Sc2AgS4 (space group C2/m)
functional: ML-r2SCAN
elastic stiffness C11: 95 GPa

NiGe4Te5 (space group I4/mmm)
functional: ML-r2SCAN+rVV10
absorption cross section per unit volume of a small sphere in water from 400 to 700 nm: 8.09 μm²/μm³